Properties predicted by machine learning for materials that may not exist (not calculations).

ML-r2SCAN+rVV10 predicts that CrGeS3 in #148 has an estimated band-gap energy of 1.45 eV.